Machine-learning estimates, not calculations

compound; symmetry; system; functional; remark; result
alpha-Al2O3; R-3c; Be on Al's site next to interstitial Cl; ML-estimated HSE06; -; E_bind for neutral pair from neutral constituents (energy cost of separating the pair) 3.59 eV
β-gallium oxide; C2/m, monoclinic; complex of Ga-site Sn and Ga-site Ca; ML-estimated HSE06; shallow levels aren't counted; (+/0) thermodynamic transition level above the valence band edge 0.48 eV
zinc-blende silicon carbide; -; complex of Si-site Ge and Si-site Be; ML-estimated HSE06; shallow levels aren't counted; (0/-) thermodynamic transition level above the valence band edge 0.42 eV
w-aluminum nitride; -; complex of an interstitial vanadium atom and N-site Cl; ML-estimated HSE06; -; E_bind for (Cl_N–vanadiumᵢ)⁴⁺ formed from Cl_N²⁺ + vanadiumᵢ²⁺ (energy cost of separating the pair) -1.78 eV
zinc-blende ZnSe; -; diffusion of Se-site S via Se vacancies, doubly positive; surrogate r2SCAN; -; migration barrier 1.54 eV
silicon-I; -; complex of an interstitial Ni atom and an O substitutional; surrogate HSE06; -; E_bind for EF at the CBM (energy cost of separating the pair) 0.99 eV
hexagonal boron nitride; -; complex of B-site Zr and N-site C; estimated HSE06; -; E_bind for EF at midgap (energy cost of separating the pair) 1.79 eV
monoclinic zirconia; P2₁/c, monoclinic; complex of Zr-site Ni and Zr-site Nb; ML-HSE06; shallow levels aren't counted; (-/2-) thermodynamic transition level above the valence band edge 4.22 eV
rock-salt zirconium nitride; -; diffusion of Zr-site Ag via Zr vacancies; surrogate r2SCAN; -; migration barrier 3.4 eV
bulk 2H-tungsten diselenide; -; interstitial Br diffusion, singly positive; ML-predicted r2SCAN; -; migration barrier 0.85 eV
Cu2O; Pn-3m; Ta migration by the interstitial mechanism, cuprite, charge +2; estimated HSE06; -; migration barrier 0.77 eV
β-silicon nitride; -; complex of a Si-on-N antisite and Si-site Ga; estimated HSE06; -; E_bind for EF at midgap (energy cost of separating the pair) 0.82 eV
tungstenite (tungsten disulfide); P6₃/mmc, hexagonal; complex of W-site Lu and W-site Cu; ML-estimated HSE06; shallow levels aren't counted; (-/2-) thermodynamic transition level above the valence band edge 0.67 eV
rutile tin dioxide; -; interstitial Co diffusion, singly positive; ML-estimated r2SCAN; -; migration barrier 0.45 eV
zinc-blende indium phosphide; -; complex of an interstitial F atom and an interstitial Co atom; estimated HSE06; -; E_bind for neutral pair from neutral constituents (energy cost of separating the pair) 1.72 eV
ZrSiO4; I41/amd; Cl on O's site next to Hf on Zr's site; surrogate HSE06; shallow levels aren't counted; (0/-) thermodynamic transition level above the valence band edge 5.57 eV
rutile GeO2; P42/mnm; As on Ge's site next to Li on Ge's site; ML-predicted HSE06; -; E_bind for (As_Ge–Li_Ge)²⁻ formed from As_Ge⁺ + Li_Ge³⁻ (energy cost of separating the pair) 1.45 eV
tetragonal strontium titanate; -; complex of O-site I and O-site C; ML-estimated HSE06; -; E_bind for neutral pair from neutral constituents (energy cost of separating the pair) 1 eV
α-quartz silica; -; interstitial vanadium diffusion, singly positive; ML-predicted r2SCAN; -; migration barrier 0.41 eV
cubic zinc sulfide; -; complex of Zn-site Zr and Zn-site Ba; ML-HSE06; shallow levels aren't counted; (2+/0) thermodynamic transition level above the valence band edge 2.32 eV
rock-salt magnesium oxide; -; interstitial Sr diffusion, doubly positive; ML-predicted HSE06; -; migration barrier 1.87 eV
orthorhombic yttrium fluoride; -; interstitial Au diffusion, singly positive; estimated HSE06; -; migration barrier 1.14 eV
3C-gallium phosphide; -; complex of P-site Si and Ga-site Sb; ML-HSE06; shallow levels aren't counted; (+/-) thermodynamic transition level above the valence band edge 1.72 eV
C-type yttrium oxide; -; complex of Y-site Hf and O-site Ga; estimated HSE06; shallow levels aren't counted; (6+/4+) thermodynamic transition level above the valence band edge 1.53 eV
zinc-blende cadmium telluride; -; interstitial Ta diffusion, net charge 0; estimated r2SCAN; -; migration barrier 1.07 eV
HfZrO4; Pc; Be on Hf's site next to Si on Hf's site, an ordered alloy; ML-estimated HSE06; -; E_bind for (Be_Hf–Si_Hf)⁰ formed from Be_Hf⁰ + Si_Hf⁰ (energy cost of separating the pair) 1.3 eV
fluorite-type calcium fluoride; -; interstitial Br diffusion, singly positive; ML-HSE06; -; migration barrier 1.25 eV
wurtzite zinc oxide; -; interstitial S diffusion, doubly negative; estimated HSE06; -; migration barrier 1.14 eV
cubic scandium oxide; -; complex of O-site N and Sc-site Ge; ML-estimated HSE06; -; E_bind for (Ge_Sc–N_O)³⁺ formed from Ge_Sc⁺ + N_O²⁺ (energy cost of separating the pair) 0.47 eV
InGaAs2; P-4m2; Sc migration by the interstitial mechanism, ordered zinc-blende, charge +1; ML-estimated r2SCAN; -; migration barrier 0.91 eV
rhombohedral LaAlO3; R-3c; Sn on Al's site next to Sn on Al's site; ML-estimated HSE06; -; E_bind for (Sn_Al–Sn_Al)⁰ formed from Sn_Al⁰ + Sn_Al⁰ (energy cost of separating the pair) 0.14 eV
diamond-cubic germanium; -; interstitial P diffusion, singly positive; ML-predicted HSE06; -; migration barrier 0.45 eV